Surrogate-model predictions for possibly hypothetical materials (not calculations)

With ML-r²SCAN, we obtain for the (110) surface of SrIn2Sn2 in I4/mmm a work function of 3.70 eV.